Estimates, from a fitted model

Each compound, then its ML-estimated fundamental band gap [eV]
Ge2MnN4Pd 1.68
Sr3As14 1.10
Ag2ZnGe0.8Cd0.2S4 2.44
As4Cd3Tl2 0.25
AgCa3S6Zr 2.17
Ba0.8Mg0.2PbO3 1.76
GeS0.3Se0.7 1.30
Ga1.43Sb0.57Te0.003 0.62